Surrogate-model predictions

{"compound": "ferroelectric orthorhombic HfO₂", "system": "interstitial vanadium atom next to a Mg dopant on a Hf site", "method": "ML-DFT-HSE06", "binding energy for (Mg_Hf-vanadiumᵢ)⁻⁵ formed from Mg_Hf⁻² + vanadiumᵢ⁻³ (positive = bound) [eV]": -0.6}